## Ti2In5 on Ga2AsP(110)
ML-r2SCAN with HSE06 band edges results
remark: this method failed a lab check
hole barrier: 0.7 eV

## Pt₃Al₂ [I4/mmm, tetragonal]
ML-r²SCAN results
longitudinal sound speed: 4.6 km/s

## CsAcP₄O₁₂ [P2₁, monoclinic]
ML-r2SCAN shifted to the HSE06 gap results
birefringence at 589 nm: 0.010

## Mn4Pd15Bi [P4/mmm]
ML-r²SCAN results
reflectance (450 nm): 59 %